These calculated values have been blurred a little, so none is exact

| Formula | Space group | System | Method | Result |
|---|---|---|---|---|
| monoclinic hafnium(IV) oxide | P21/c | defect pair of Sn substituting for Hf and C substituting for O | approximate DFT-HSE06 | transition level above valence band (+2/-2) 2.52 eV |
| alpha-aluminum(III) oxide | R-3c | defect pair of Mg substituting for Al and Hf substituting for Al | approximate DFT-HSE06 | binding energy (positive if they attract) (Hf_Al(0) + Mg_Al(-1) → Hf_Al–Mg_Al(-1)) 0.02 eV |